Estimated by a model fitted to DFT

4H-SiC in P63mc, Ga_Si substitutional defect paired with As on the C sublattice at nearest-neighbour distance; estimated HSE06; binding energy with pair and constituents neutral 3.48 eV